Predictions of a model fitted to DFT (not simulated directly)

amorphous SnO2–SiO2 (58 mol% SnO2, 42 mol% SiO2)
functional: ML-r2SCAN+rVV10
remark: a learned potential made the glass
formation energy: -2.19 eV atom⁻¹

Fe43Co41Zr16 glass (at.%)
functional: ML-r2SCAN
remark: a learned potential made the glass
formation energy: 0.00 eV atom⁻¹

amorphous In12Se65S23 (at.%)
functional: ML-r2SCAN+rVV10
remark: a learned potential made the glass
formation energy: -0.08 eV atom⁻¹

amorphous Y18Si29P19H34 (at.%, ρ = 2.011 g/cm³)
functional: ML-r2SCAN+rVV10
remark: a learned potential made the glass
formation energy: -0.44 eV atom⁻¹

amorphous Sn5Ge6Se89 (at.%)
functional: ML-r2SCAN+rVV10
remark: a learned potential made the glass
formation energy: -0.01 eV atom⁻¹

amorphous Sn80Ga11Si9 oxide
functional: ML-r2SCAN+rVV10
remark: a learned potential made the glass
formation energy: -1.85 eV atom⁻¹

amorphous Y91Fe6Hf3 oxide
functional: ML-r2SCAN+rVV10
remark: a learned potential made the glass
formation energy: -3.72 eV atom⁻¹

Ni51Pt20P29 glass (at.%)
functional: ML-r2SCAN
remark: a learned potential made the glass
formation energy: -0.39 eV atom⁻¹

amorphous B73Si27 oxide
functional: ML-r2SCAN+rVV10
remark: a learned potential made the glass
formation energy: -2.65 eV atom⁻¹

amorphous SnO2-ZnO-In2O3 (molar ratio 51.9:37.6:10.5)
functional: ML-r2SCAN+rVV10
remark: a learned potential made the glass
formation energy: -1.71 eV atom⁻¹

amorphous Ti29N48H23 (at.%, ρ = 2.855 g/cm³)
functional: ML-r2SCAN+rVV10
remark: a learned potential made the glass
formation energy: -0.90 eV atom⁻¹

amorphous La2O3–SiO2–HfO2 (63.9 mol% La2O3, 29.5 mol% SiO2, 6.6 mol% HfO2)
functional: ML-r2SCAN+rVV10
remark: a learned potential made the glass
formation energy: -3.63 eV atom⁻¹